Approximate values: calculated results with some random noise added.

For Al on Hf's site next to Si on Hf's site in HfO2 (Pca21), the metastable transition level below conduction band (-1/-2) at the approximate DFT-HSE06 level of theory is 0.70 eV.
Based on approximate DFT-HSE06, the metastable transition level below conduction band (-1/-2) for interstitial H next to interstitial N in wurtzite AlN (P63mc) is estimated at about 2.46 eV.
The metastable transition level below conduction band (+2/+1) for the Al–N complex (Al<sub>Si</sub>–N<sub>O</sub>) in zircon-type HfSiO<sub>4</sub> (remark: the host may rearrange around Al_Si–N_O(+2)), according to approximate DFT-HSE06, is 4.40 eV.
At the approximate DFT-HSE06 level, the metastable transition level below conduction band (+2/+1) for the Mg–Sn complex (Mg<sub>Si</sub>–Sn<sub>Si</sub>) in α-quartz SiO<sub>2</sub> (remark: the host may rearrange around Mg_Si–Sn_Si(+2)) is 7.5 eV.
If approximate DFT-HSE06 is used for the C–Lu complex (C<sub>O</sub>–Lu<sub>Hf</sub>) in monoclinic HfO<sub>2</sub> (P2<sub>1</sub>/c), the resulting metastable transition level below conduction band (+2/+1) is about 2.43 eV.
Next is the B–vacancy complex (B<sub>Ga</sub>–V<sub>As</sub>) in zinc-blende GaAs (remark: B_Ga–v_As can rearrange into a lower defect), where approximate DFT-HSE06 puts the metastable transition level below conduction band (+3/+2) at about 0.87 eV.
The metastable transition level below conduction band (+1/0) for Cl on Se's site next to Cl on Se's site in zinc-blende ZnSe (F-43m) (remark: the host may rearrange around Cl_Se–Cl_Se(0)), according to approximate DFT-HSE06, is about 0.85 eV.
In this work, the metastable transition level below conduction band (0/-1) for Al on Zr's site next to interstitial H in HfZrO4 (Pc, an ordered alloy) at the approximate DFT-HSE06 level is 0.11 eV.
Going by approximate DFT-HSE06, the metastable transition level below conduction band (+1/0) for the Zr–Zr complex (Zr<sub>Y</sub>–Zr<sub>Y</sub>) in cubic Y<sub>2</sub>O<sub>3</sub> should be 0.4 eV.
Approximate DFT-HSE06 predicts the metastable transition level below conduction band (+2/+1) for the S–vacancy complex (S<sub>P</sub>–V<sub>P</sub>) in 3C-GaP (remark: S_P–v_P can rearrange into a lower defect) to be 0.99 eV.
For C on O's site next to interstitial H in alpha-Al2O3 (R-3c) (remark: C_O–H_i(+7) may not be converged), the metastable transition level below conduction band (+7/+6) at the approximate DFT-HSE06 level of theory is about 6.63 eV.
This section concerns the As–F complex (As<sub>Si</sub>–F<sub>i</sub>) in α-quartz SiO<sub>2</sub> (P3<sub>2</sub>21) (remark: the host may rearrange around As_Si–F_i(-2)), whose metastable transition level below conduction band (-1/-2) in approximate DFT-HSE06 is 3.4 eV.
Next is the Mg–vacancy complex (Mg<sub>Ti</sub>–V<sub>O</sub>) in anatase TiO<sub>2</sub> (remark: Mg_Ti–v_O(+2) is lower with its parts further apart; the host may rearrange around Mg_Ti–v_O(+2)), where approximate DFT-HSE06 puts the metastable transition level below conduction band (+2/+1) at about 2.5 eV.
In the case of the Ga–La complex (Ga<sub>Zr</sub>–La<sub>Zr</sub>) in m-ZrO<sub>2</sub> (remark: the host may rearrange around Ga_Zr–La_Zr(0)), the metastable transition level below conduction band (0/-1) from approximate DFT-HSE06 is about 3.18 eV.
Question: For the C–Si complex (C<sub>O</sub>–Si<sub>Al</sub>) in α-Al<sub>2</sub>O<sub>3</sub> (remark: C_O–Si_Al(+5) has rearranged away from the named sites; C_O–Si_Al(+5) may not be converged; the host may rearrange around C_O–Si_Al(+5)), what is the metastable transition level below conduction band (+5/+4) in approximate DFT-HSE06? Answer: about 6.29 eV.
